Surrogate-model predictions

Crystal; Functional; Work of separation [J/m²]
C15 HfMo₂(110)/trigonal Sb₂Te(0001) interface; ML-predicted r2SCAN+rVV10; 2.64
Fm-3m ScSb(100) on I4/mcm Ta2B(001); ML-predicted r2SCAN+rVV10; 3.31